{"compound": "KMn3S2", "space_group": "C2/m", "method": "ML-DD-r²SCANH with spin-orbit coupling", "smallest vertical gap relative to the band gap E_g, both from DD-r2SCANH [eV]": 0.077}
{"compound": "IrRhSr6", "space_group": "P4/n", "method": "ML-r²SCAN+rVV10", "min(E_non-FM) − E_FM [meV per magnetic atom]": -2}
{"compound": "Ca2ScFe6Ag18Pd9", "space_group": "Fmmm", "method": "ML-r2SCAN", "mean acoustic wave velocity [km/s]": 2.19}
{"compound": "Os2ScSi2", "space_group": "I4/mmm", "method": "ML-r2SCAN", "DOS at the Fermi level [per eV per atom]": 0.560}